IrO$_2$(110) with a TiN(001) overlayer by ML-r2SCAN+rVV10 (remark: this method failed a lab check) → work of separation 2.96 J/m²
IrO$_2$(101) with a TiN(001) overlayer by ML-r2SCAN+rVV10 (remark: this method failed a lab check) → work of separation 3.00 J/m²
ZnAl$_2$O$_4$(001) with a Cu$_3$Au(111) overlayer by ML-r2SCAN+rVV10 (remark: this method failed a lab check) → work of separation 0.84 J/m²
Ru(0001) on YF3(111) (β-YF3 structure) by ML-r2SCAN+rVV10 (remark: this method failed a lab check) → work of separation 0.75 J/m²